Q: What does ML-r²SCAN+rVV10 give for the Mg(10$\bar{1}$0)/ML PtS$_{2}$ junction?
A: The unrelaxed work of separation is 1.7 J/m².